compound	symmetry	functional	hydrostatic bulk modulus [GPa]
Hf<sub>6</sub>CoRu<sub>5</sub>	Immm, orthorhombic	ML-r2SCAN	198
BiSc<sub>17</sub>Ir<sub>6</sub>O<sub>36</sub>	P1, triclinic	ML-r2SCAN	182
Ca<sub>5</sub>In<sub>5</sub>Ir<sub>6</sub>Rh<sub>2</sub>	P4mm, tetragonal	ML-r2SCAN	100
Hf2Ru2Ge	Cmmm	ML-r2SCAN	177
La<sub>2</sub>Hf<sub>3</sub>Mn<sub>3</sub>Ru<sub>2</sub>O<sub>15</sub>	Pm, monoclinic	ML-r2SCAN+U	173
ZrVMn<sub>2</sub>Ir<sub>2</sub>Al<sub>2</sub>	Pmmm, orthorhombic	ML-r2SCAN	151
barium vanadium sulfide	P6<sub>3</sub>cm, hexagonal	ML-r2SCAN+rVV10	42
HfRuSn	P-62m, hexagonal	ML-r2SCAN	166
Y<sub>6</sub>IrBr<sub>10</sub>	P-1, triclinic	ML-r2SCAN+rVV10	23
Mn<sub>6</sub>In<sub>2</sub>N	P4/mmm, tetragonal	ML-r2SCAN	86
ZrPd<sub>6</sub>Au	P4/mmm, tetragonal	ML-r2SCAN	178
Y<sub>5</sub>Mg<sub>7</sub>NbO<sub>20</sub>	P3, trigonal	ML-r2SCAN	149
Ti<sub>2</sub>PdFe<sub>3</sub>	Fmmm, orthorhombic	ML-r2SCAN	141
Rb16PoMo7Br48	C2/m	ML-r2SCAN+U+rVV10	13
Sr<sub>3</sub>Co<sub>4</sub>Al<sub>4</sub>	I-43m, cubic	ML-r2SCAN	62
PtCu4Ni	F-43m	ML-r2SCAN	191